Rough figures, taken from calculations and perturbed at random.

Going by approximate HSE06 with spin–orbit coupling, the electron barrier from the first layer into the second for the AlAs$_{1-x}$P$_{x}$ (x = 0.375)/Al$_{x}$Ga$_{1-x}$As (x = 0.8125) heterojunction, coherently strained to (001)-oriented GaAs should be about 0.2 eV.
Approximate hybrid DFT (HSE06) predicts the transition level above valence band (+2/+1) for the Sn–Si complex (Sn$_{\mathrm{In}}$–Si$_{\mathrm{In}}$) in zinc blende indium phosphide (F-43m, No. 216) (remark: at or just beyond a band edge in HSE06) to be 1.37 eV.
Note that the approximate r2SCAN (VASP, relaxed) shift of the electron barrier for Ga for Si in plane 2 (site 2, with 1 Ti and 4 Si as neighbours) at a contact of amorphous Ti0.50Si0.50 on Si, sample 7 is 0.0 eV.
Here the migration barrier (in all three dimensions) for Hf hopping between interstitial positions in zinc blende gallium antimonide (2+ charge state, unpaired electrons: 2) (remark: If the spin changes on the way, to 0 unpaired electrons, the barrier in r2SCAN could be as low as 1.38 eV) is given by approximate DFT (r2SCAN) as 1.8 eV.
Within the approximate PBE0 approximation, the transition level above valence band (+1/0) for Al on Hf's site next to interstitial Cu in monoclinic HfO2 (P21/c) takes the value 2.85 eV.
Applied to the Al$_{x}$Ga$_{1-x}$Sb (x = 0.4375)/InAs heterojunction, coherently strained to (001)-oriented GaSb, approximate HSE06 with spin–orbit coupling gives the hole barrier from the first layer into the second as about 0.5 eV.
The segregation energy from the bulk for C replacing Ge in layer 1 at an amorphous Ti$_{0.33}$(Si,Ge)0.67 contact to Si$_{0.5}$Ge$_{0.5}$ (sample 2, site 3, nearest neighbours: 1 Ti, 2 Ge, 1 Si), according to approximate r2SCAN (VASP, relaxed), is 0.44 eV.
In approximate DFT (r2SCAN), the top of the highest hop in which the guest moves associated with O-vacancy-assisted migration of O-site F in θ-aluminum oxide (3+ charge state) (remark: The guest and the vacancy have formal charges of one sign, so they may repel, and be kept together only by the definition) is 1.85 eV.
Approximate r2SCAN with HSE06 band edges puts the hole barrier for a W/CdS(10-10) Schottky contact (remark: this method failed a lab check: a barrier's change between two contacts on one III–V crystal; this method failed a lab check: a barrier's change between two nitrides or other such compounds on Si or Ge) at about 1.92 eV.
Within the approximate hybrid DFT (HSE06) approximation, the binding energy (positive if they attract) (Fermi level at the valence band's top) for the H–vacancy complex (H$_{\mathrm{i}}$–V$_{\mathrm{Si}}$) in c-silicon takes the value 1.27 eV.
Question: For the H–P complex (H$_{\mathrm{i}}$–P$_{\mathrm{Si}}$) in zircon-type hafnium silicate, what is the transition level above valence band (0/-2) in approximate PBE0? Answer: about 6.30 eV.
Our approximate DFT (r2SCAN) estimate of the upper bound on the migration barrier (in all three dimensions) for S hopping between interstitial positions in ordered zinc blende In$_{0.5}$Ga$_{0.5}$As (neutral charge state) is about 1.32 eV.
When the Au(Tl) alloy at 450 K is treated with approximate DFT (r2SCAN), the segregation energy at the deepest site is about -0.8 eV.
Within approximate hybrid DFT (HSE06), the migration barrier (along [0 0 1]) for Al hopping between interstitial positions in rutile titanium dioxide (3+ charge state) comes to 0.28 eV.
